crystal & space group & case & theory & remark & result \\
\hline
defect pyrochlore TlNbO$_3$ & - & - & ML-r²SCAN+rVV10 & - & electron band mass 0.41 m_e \\
HfTi3C4 & Pm-3m & - & ML-r²SCAN, quasi-harmonic to first order & - & average linear CTE at 300 K (r2SCAN) 6.3 ppm/°C \\
stack with a mixed oxide of vanadium (50%) and yttrium (50%) between amorphous SiO$_2$ and amorphous HfO$_2$ & - & - & ML-DFT (r2SCAN) & a learned potential made the glass; this method failed a lab check; the HfO2 is largely crystalline & ΔV$_T$ -0.237 V \\
interface of La$_{0.5}$Bi$_{0.5}$InO$_3$ with BaSnO$_3$, strained to K$_{0.5}$Ag$_{0.5}$Ta$_{0.25}$Nb$_{0.75}$O$_3$ (001) & - & - & an ML model of a dielectric-dependent hybrid + SOC & this method failed a lab check & barrier height for electrons going from La$_{0.5}$Bi$_{0.5}$InO$_3$ to BaSnO$_3$ -1.90 eV \\
interface of CaTiO$_3$ with PbSnO$_3$, strained to BaTiO$_3$ (001) & - & - & an ML model of a dielectric-dependent hybrid + SOC & this method failed a lab check & barrier height for electrons going from CaTiO$_3$ to PbSnO$_3$ -0.08 eV \\
Ba2Sr5Ca3Mg5 & P-43m & (221) surface & ML-DFT (r2SCAN) & - & work function 2.71 eV \\
Ba$_3$CrNb$_2$O$_9$ & C2/m & - & ML-r²SCAN+U & - & ΔE$_f$ -3.14 eV atom⁻¹ \\
PdCu–ZnTe(001) interface & - & - & ML-DFT (r2SCAN) & - & interface energy per unit area 0.51 J m⁻² \\
Mo(111)–1L-PbI$_2$ interface & - & - & ML-r²SCAN+rVV10 & - & energy per unit area to separate the interface into unrelaxed slabs 0.74 J m⁻² \\
AuCoF$_6$ & R$\bar{3}$ & - & ML-r²SCAN+U & - & ΔE$_f$ -1.60 eV atom⁻¹ \\
Sr2Ho4Hf2Bi7 & I-4 & - & ML-DFT (r2SCAN) & - & G 27.8 GPa \\
Y4InGaPd2Pb2 & P-1 & - & ML-DFT (r2SCAN) & without LO-TO splitting & highest phonon wavenumber at q = 0 (without LO–TO splitting) 197 cm⁻¹ \\